Within ML-r²SCAN+U, Mg2V3Cr3O12 (space group Pnma) is found to have a mean electron mass of 8.9 m_e.
Within ML-DFT (r2SCAN), a Mg3La/Al2O3 stack, with 4.5 interfacial O atoms per nm² (remark: a learned potential made the glass) is found to have a unrelaxed work of separation of 2.59 J/m².